Machine-learning estimates, not calculations

A complex of beryllium replacing an aluminum atom and gallium at a nitrogen site in wurtzite AlN in P63mc was studied in ML-HSE06, where its binding energy (positive if they attract) (Be_Al(0) + Ga_N(+4) → Be_Al–Ga_N(+4)) equals 3.2 eV.